Output of a DFT surrogate for possibly hypothetical materials.

ML-r²SCAN+U, with HSE06's ε∞ predicts that calcium tellurite (CaTeO3) (P63/mcm) has a static dielectric constant of 9. ML-r²SCAN+U and PBEsol+U predicts that C3Cr2WO9 (P63/mmc) has a static dielectric constant of 9. ML-r²SCAN+U+rVV10 and HSE06 gives Bi2MgO3(SO4) (Pbcm) a static dielectric constant of 20. ML-DFT-r2SCAN gives CdMg5Ta2O2N6 (Pc) a static dielectric constant of 25. ML-r²SCAN and r²SCAN+rVV10 predicts that C6S4I4 (P-1) has a static dielectric constant of 5.5. ML-DFT-r2SCAN gives NH4C2HO4 (P21/c) a static dielectric constant of 4.5. ML-r²SCAN and HSE06 predicts that KP3O8 (P-3) has a static dielectric constant of 6.2. ML-r²SCANh gives HgCd5Si6As12 (I-4) a static dielectric constant of 14.